Surrogate-model predictions

## F-43m GaSb(110) on P-3m1 Ag2BaS2(10-11)
ML-predicted r2SCAN+rVV10 results
interfacial work of separation: 0.36 J/m²

## C11b TaNi$_2$(110) on a body-centered cubic Mo(111) substrate
ML-predicted r2SCAN+rVV10 results
interfacial work of separation: 5.01 J/m²

## rhombohedral Sr$_2$NI(11-20) on a trigonal Pr$_2$O$_3$(0001) substrate
ML-predicted r2SCAN+rVV10 results
interfacial work of separation: 0.9 J/m²

## P6/mmm TiB2(0001) on R-3m B6As(01-12)
ML-predicted r2SCAN+rVV10 results
remark: this method failed a lab check: work of separation
interfacial work of separation: 5.24 J/m²

## tetragonal NbRu(101) on a cubic NbO(100) substrate
ML-predicted r2SCAN+rVV10 results
interfacial work of separation: 4.62 J/m²

## hexagonal MoP(0001) on a MgCu2-type YNi$_2$(111) substrate
ML-predicted r2SCAN+rVV10 results
interfacial work of separation: 3.6 J/m²

## Fddd TiSi2(001) on F-43m CdTe(111)B
ML-predicted r2SCAN+rVV10 results
remark: this method failed a lab check: work of separation
interfacial work of separation: 1.24 J/m²

## orthorhombic CaTi$_2$O$_4$(010) on a cubic ScN(100) substrate
ML-predicted r2SCAN+rVV10 results
remark: this method failed a lab check: work of separation
interfacial work of separation: 1.99 J/m²

## tetragonal Fe$_2$B(101) on a cubic SrTl(110) substrate
ML-predicted r2SCAN+rVV10 results
interfacial work of separation: 1.93 J/m²

## R-3m Y2C(10-14) on Fm-3m NaF(100)
ML-predicted r2SCAN+rVV10 results
remark: this method failed a lab check: work of separation
interfacial work of separation: 0.52 J/m²

## hexagonal Ti(0001) on a Mn5Si3-type Ti$_5$Si$_3$(10-10) substrate
ML-predicted r2SCAN+rVV10 results
interfacial work of separation: 4.37 J/m²

## monoclinic V$_2$O$_5$(001) on a cubic LiCl(100) substrate
ML-predicted r2SCAN+rVV10 results
interfacial work of separation: 0.22 J/m²

## cubic CoSi(100) on a tetragonal Ni$_3$P(110) substrate
ML-predicted r2SCAN+rVV10 results
interfacial work of separation: 3.25 J/m²

## cubic SrHg(100) on a cubic ScSb(100) substrate
ML-predicted r2SCAN+rVV10 results
interfacial work of separation: 1.23 J/m²

## marcasite-type NiSb$_2$(101) on a cubic CuI(110) substrate
ML-predicted r2SCAN+rVV10 results
remark: this method failed a lab check: work of separation
interfacial work of separation: 0.6 J/m²

## I41md NbP(001) on Fm-3m NiSi2(111)
ML-predicted r2SCAN+rVV10 results
interfacial work of separation: 4.06 J/m²